Cu6Ni9PdPt39Si (R3m) was studied in ML-DFT-r2SCAN (remark: probably metallic, and in good metals electrons carry most of the heat), where its lower limit of lattice thermal conductivity equals 0.825 W/m-K.

Bi3PdSc4 (P4/mmm) was studied in ML-DFT-r2SCAN (remark: probably metallic, and in good metals electrons carry most of the heat), where its lower limit of lattice thermal conductivity equals 0.482 W/m-K.

PtTiNiZn (F-43m) was studied in ML-DFT-r2SCAN (remark: probably metallic, and in good metals electrons carry most of the heat), where its lower limit of lattice thermal conductivity equals 0.89 W/m-K.

PdRh5Ta6 (Immm) was studied in ML-DFT-r2SCAN (remark: probably metallic, and in good metals electrons carry most of the heat), where its lower limit of lattice thermal conductivity equals 0.87 W/m-K.

S4Ti2V (C2/m) was studied in ML-DFT-r2SCAN (remark: probably metallic, and in good metals electrons carry most of the heat), where its lower limit of lattice thermal conductivity equals 1.22 W/m-K.

Au3Bi (Pmmn) was studied in ML-DFT-r2SCAN (remark: probably metallic, and in good metals electrons carry most of the heat), where its lower limit of lattice thermal conductivity equals 0.332 W/m-K.

Within ML-DFT-r2SCAN, IrLa4Ni2PtSb8 (Pm) (remark: probably metallic, and in good metals electrons carry most of the heat) is found to have a lower limit of lattice thermal conductivity of 0.529 W/m-K.

Within ML-DFT-r2SCAN, Ba3Mg7Sn2 (R-3m) (remark: probably metallic, and in good metals electrons carry most of the heat) is found to have a lower limit of lattice thermal conductivity of 0.467 W/m-K.

GeScZn2In2 (P3m1) was studied in ML-DFT-r2SCAN (remark: probably metallic, and in good metals electrons carry most of the heat), where its lower limit of lattice thermal conductivity equals 0.646 W/m-K.

Within ML-DFT-r2SCAN, orthorhombic O3TbTi is found to have a lower limit of lattice thermal conductivity of 1.39 W/m-K.

CaFInPd (F-43m) was studied in ML-DFT-r2SCAN (remark: probably metallic, and in good metals electrons carry most of the heat), where its lower limit of lattice thermal conductivity equals 0.616 W/m-K.

AuGe4I2Pd3 (P-4m2) was studied in ML-DFT-r2SCAN (remark: probably metallic, and in good metals electrons carry most of the heat), where its lower limit of lattice thermal conductivity equals 0.392 W/m-K.

Ir2O6Ta (P1) was studied in ML-r2SCAN+U, where its lower limit of lattice thermal conductivity equals 1.28 W/m-K.

Within ML-r2SCAN+rVV10, BiS2Zr (C2/c) (remark: probably metallic, and in good metals electrons carry most of the heat) is found to have a lower limit of lattice thermal conductivity of 0.498 W/m-K.

Within ML-DFT-r2SCAN, Ni4YZn (P-6m2) (remark: probably metallic, and in good metals electrons carry most of the heat) is found to have a lower limit of lattice thermal conductivity of 1.12 W/m-K.

C12H13NO8 (P-1) was studied in ML-DFT-r2SCAN, where its lower limit of lattice thermal conductivity equals 1.08 W/m-K.

Within ML-DFT-r2SCAN, Ca2Cu5Pt8Ti3 (P-4m2) (remark: probably metallic, and in good metals electrons carry most of the heat) is found to have a lower limit of lattice thermal conductivity of 0.762 W/m-K.

Within ML-DFT-r2SCAN, Ca3Zn11 (Immm) (remark: probably metallic, and in good metals electrons carry most of the heat) is found to have a lower limit of lattice thermal conductivity of 0.734 W/m-K.

Nb3Ru (P42/mnm) was studied in ML-DFT-r2SCAN (remark: probably metallic, and in good metals electrons carry most of the heat), where its lower limit of lattice thermal conductivity equals 1.03 W/m-K.

Ca2Cu3Ge (P63/mmc) was studied in ML-DFT-r2SCAN (remark: probably metallic, and in good metals electrons carry most of the heat), where its lower limit of lattice thermal conductivity equals 0.84 W/m-K.

Within ML-DFT-r2SCAN, B3CDy3Fe8La9 (Cmme) (remark: probably metallic, and in good metals electrons carry most of the heat) is found to have a lower limit of lattice thermal conductivity of 0.478 W/m-K.

Within ML-DFT-r2SCAN, Cu4MgNi (Cmcm) (remark: probably metallic, and in good metals electrons carry most of the heat) is found to have a lower limit of lattice thermal conductivity of 1.07 W/m-K.

Fe30Ga2Ge14Sn12Y9 (C2/m) was studied in ML-DFT-r2SCAN (remark: probably metallic, and in good metals electrons carry most of the heat), where its lower limit of lattice thermal conductivity equals 0.87 W/m-K.

Within ML-DFT-r2SCAN, BiHfZn (P4/nmm) (remark: probably metallic, and in good metals electrons carry most of the heat) is found to have a lower limit of lattice thermal conductivity of 0.498 W/m-K.

Within ML-DFT-r2SCAN, Ga2Mo4O20RuY2 (I-4) is found to have a lower limit of lattice thermal conductivity of 1.21 W/m-K.

B4Ir5Sr2 (Fmmm) was studied in ML-DFT-r2SCAN (remark: probably metallic, and in good metals electrons carry most of the heat), where its lower limit of lattice thermal conductivity equals 1.05 W/m-K.

CuPd6Ta (P4/mmm) was studied in ML-DFT-r2SCAN (remark: probably metallic, and in good metals electrons carry most of the heat), where its lower limit of lattice thermal conductivity equals 0.88 W/m-K.

Within ML-DFT-r2SCAN, AlCu4Hf2Mg (P4/m) (remark: probably metallic, and in good metals electrons carry most of the heat) is found to have a lower limit of lattice thermal conductivity of 0.90 W/m-K.

Within ML-DFT-r2SCAN, BaGeIr (P-62m) (remark: probably metallic, and in good metals electrons carry most of the heat) is found to have a lower limit of lattice thermal conductivity of 0.409 W/m-K.

Within ML-DFT-r2SCAN, HfZrMn3Zn10 (Fd-3m) (remark: probably metallic, and in good metals electrons carry most of the heat) is found to have a lower limit of lattice thermal conductivity of 0.96 W/m-K.

C18H12Lu2O14 (P-1) was studied in ML-r2SCAN+rVV10, where its lower limit of lattice thermal conductivity equals 1.03 W/m-K.

As2BBi3Te6 (P21) was studied in ML-DFT-r2SCAN, where its lower limit of lattice thermal conductivity equals 0.289 W/m-K.